These calculated values have been blurred a little, so none is exact.

For Be replacing Ge or Si at the interface between Si$_{0.75}$Ge$_{0.25}$ and the Si(001) substrate (0.84×10¹⁴ per cm²) (remark: the alloy is an ordered stand-in), the E(solute at interface) − E(solute in bulk Si$_{0.75}$Ge$_{0.25}$) expected from approximate r2SCAN meta-GGA is about 0.08 eV.
Our approximate r2SCAN meta-GGA estimate of the E(solute at interface) − E(solute in bulk AlN) for interstitial H at the AlN/GaN(0001) interface (2.85×10¹⁴ per cm²) is 0.00 eV.
For substitutional Zn on Ge or Si sites at the Si/Si$_{0.75}$Ge$_{0.25}$(001) heterointerface (1.66×10¹⁴ per cm²) (remark: the alloy is an ordered stand-in), the interfacial segregation energy (Si bulk reference) expected from approximate r2SCAN meta-GGA is -0.2 eV.
In the approximate HSE06 hybrid DFT description of Ga in place of Ge or Si at the interface of Ge on Si(110) (1.59×10¹⁴ per cm²), the interfacial segregation energy (Ge bulk reference) is 0.01 eV.
When GaAs on Ge(110) with B incorporated on Ge sites at the interface (1.46×10¹⁴ per cm²) is treated with approximate HSE06 hybrid DFT, the interfacial segregation energy (Ge bulk reference) is 0.1 eV.
